Q: What does ML-r²SCAN give for Sr$_{3}$La$_{3}$Zn (space group No. 63)?
A: The Im ε$_{inter}$ at ħω = 1 eV is 36.5.